Values estimated by a neural network for real and hypothetical materials.

According to ML-DFT-r2SCAN, RbMgAlP2 (P21/c) has an E_coh of 3.34 eV/atom.
According to ML-DFT-r2SCAN, LiCu2BS4 (I-4) has an E_coh of 3.98 eV/atom.
At the ML-DFT-r2SCAN level, Ba4Pu6W3O30 (Pmmm) shows an E_coh of 6.08 eV/atom.
At the ML-r2SCAN+rVV10 level, La5GeTe4 (I4/m) shows an E_coh of 5.26 eV/atom.
At the ML-DFT-r2SCAN level, AcRh6Sn4 (P-1) shows an E_coh of 5.07 eV/atom.
At the ML-r2SCAN+rVV10 level, Cs8AuTh3In5Ga3 (P63) shows an E_coh of 2.82 eV/atom.
According to ML-DFT-r2SCAN, Li7PO2 (R-3) has an E_coh of 3.45 eV/atom.
According to ML-DFT-r2SCAN, Ca10Sc2Ti6Tl2O13 (I4/mmm) has an E_coh of 5.57 eV/atom.
According to ML-DFT-r2SCAN, Sr2YPd4Ga3 (P-4m2) has an E_coh of 4.02 eV/atom.
According to ML-DFT-r2SCAN, Sr3CaRu6O18 (I23) has an E_coh of 5.17 eV/atom.
According to ML-r2SCAN+rVV10, Rb3TlIr2Br8F4 (P21/c) has an E_coh of 3.36 eV/atom.
At the ML-r2SCAN+rVV10 level, CsAgSiTe3 (Cmcm) shows an E_coh of 3.13 eV/atom.
According to ML-DFT-r2SCAN, Sc3RhIn3Sn2 (P-62m) has an E_coh of 4.06 eV/atom.
At the ML-DFT-r2SCAN level, Mg9Zr6ZnGa2Os (P2) shows an E_coh of 3.61 eV/atom.
According to ML-DFT-r2SCAN, Zr2Al7Pt14O43 (Pmm2) has an E_coh of 5.22 eV/atom.
At the ML-r2SCAN+rVV10 level, La3NiO (Cmcm) shows an E_coh of 5.39 eV/atom.
According to ML-DFT-r2SCAN, Ca9Nb7F53 (P1) has an E_coh of 5.33 eV/atom.
At the ML-DFT-r2SCAN level, Ce2Sc3Si4 (Pnma) shows an E_coh of 5.14 eV/atom.
According to ML-DFT-r2SCAN, Ba8PtGe2In (P2/m) has an E_coh of 3.21 eV/atom.
At the ML-DFT-r2SCAN level, Ti4Al2CN (P-3m1) shows an E_coh of 5.83 eV/atom.
According to ML-DFT-r2SCAN, TlHgO(PaO4) (C2/c) has an E_coh of 4.79 eV/atom.
According to ML-DFT-r2SCAN, Ta5Al9Mo6Ir3Rh2 (P-3m1) has an E_coh of 6.11 eV/atom.
According to ML-r2SCAN+rVV10, Rb4OI2 (I4/mmm) has an E_coh of 2.75 eV/atom.
At the ML-DFT-r2SCAN level, BaPt2Sn2 (C2/m) shows an E_coh of 4.80 eV/atom.